crystal, symmetry, case, theory, remark, result
single-layer MoTe₂ contacted by Zn(0001), -, -, ML-r²SCAN+rVV10, -, unrelaxed work of separation W_sep 0.47 J/m^2
(001) SrLa₂Se₂F₄ surface, No. 139, -, ML-r2SCAN, -, ionisation energy 6.48 eV
Sb, R-3m, dilute Sn solute, ML-r²SCAN+rVV10, -, heat of solution with respect to the pure elemental solute 0.05 eV
film of CuAu(101) on SnO₂(110) (rutile structure), -, -, ML-r²SCAN+rVV10 with HSE06 band edges, -, Schottky barrier height for electrons -0.11 eV
ZrAlGa, No. 129, -, ML-r2SCAN, -, intraband plasma frequency 3.70 eV
(001) Pt₃In surface, No. 59, -, ML-r2SCAN, -, workfunction 5.02 eV
film of Tl(0001) on B-ended HfB₂(0001) (aluminium diboride structure), -, -, ML-r²SCAN+rVV10, this method failed a lab check, ideal work of separation (W_sep) 2.07 J/m^2
interface of Ga₀.₉₃₇₅Al₀.₀₆₂₅As with In₀.₁₂₅Al₀.₈₇₅As₀.₆₂₅Sb₀.₃₇₅ on GaAs(001), -, -, ML-HSE06 with spin–orbit coupling, this method failed a lab check, conduction band offset ΔEc (positive if lower in the first layer) 0.03 eV
"largely disordered ReZr/a-Al₂O₃ gate stack, with 4.5 O/nm² at the interface", -, -, ML-r2SCAN, a learned potential made the glass, unrelaxed work of separation 3.33 J/m^2
ScPd₃ on CdS(0001), -, -, ML-r²SCAN with HSE06 band edges, this method failed a lab check, Schottky barrier height for electrons -0.14 eV
Ag₅Co₂F₁₂, No. 12, -, ML-r²SCAN+U, without LO-TO splitting, highest phonon wavenumber at q = 0 (without LO–TO splitting) 537 cm^-1
Ag₂O₃(010) [Fdd2] on a PdCu₃(100) [Pm-3m] substrate, -, -, ML-r²SCAN+rVV10, this method failed a lab check, separation work 4.46 J/m^2
Rb₂RhO₄, No. 12, -, ML-r2SCAN, -, electron effective mass m* 16.4 m_0
As₂TeS₂, No. 34, -, ML-r2SCAN, -, bulk elastic modulus 12.6 GPa
ZrPdAl2, Pnma, -, ML-r2SCAN, -, intraband plasma frequency 1.57 eV
ZrAl₃, No. 123, "Al and Zr on each other's sites, charge: 0", ML-r2SCAN, -, close anti-site pair energy 2.28 eV
ordered Mg₀.₂Hg₀.₈Te, No. 215, -, ML-r2SCAN, -, shear elastic modulus 13.8 GPa
ScInTe3, R3c, -, ML-r²SCAN and r²SCAN+rVV10, -, low-frequency dielectric constant 21.2
W5Si3 on GaAs(001), -, -, ML-r2SCAN, -, interfacial energy 1.60 J/m^2
film of Pb(001) on GeO₂(110) (rutile structure), -, -, ML-r²SCAN+rVV10 with HSE06 band edges, -, Schottky barrier height for electrons 0.39 eV
ScPt₃ on CdTe(001), -, -, ML-r²SCAN with HSE06 band edges, this method failed a lab check, Schottky barrier height for electrons 0.46 eV
SrGeSO, No. 19, -, ML-r²SCAN+rVV10, -, predicted electronic band gap 2.42 eV
BiLuCrO₆, No. 141, -, ML-r2SCAN, without LO-TO splitting, highest phonon wavenumber at q = 0 (without LO–TO splitting) 899 cm^-1
VPd2 on Ga2AsSb(001), -, -, ML-r2SCAN, -, interfacial energy 0.11 J/m^2